Estimates, from a fitted model

# ML-estimated lattice thermal conductivity [W/(m K)]; ML-estimated nanoindentation hardness [HV]; ML-estimated thermal expansion coefficient [10⁻⁶ K⁻¹]
AlSiTe3 is 1.88 196 13.8
RuSi0.39Sb2N0.61 (Im-3, #204) is 3.03 659 8.9
GeVTa2 is 10.5 1057 7.6
Ba0.92Fe3.68Ru0.32Sb12.04 (Im-3, #204) is 1.72 443 13.5
Cu0.01Bi2Te2.8Se0.2 is 0.77 96 15.8
Sn7Sb2Se7S3 is 0.72 101 15.1
KAlS2 is 1.91 130 22.3
Eu5Al2P6 is 2.38 460 12.1